Estimates for ideal, clean interfaces

## Zr₃O(101̄1) [R3̄c] deposited on ScPd₃(100) [Pm3̄m]
ML-predicted r2SCAN+rVV10 results
separation work: 3.85 J/m^2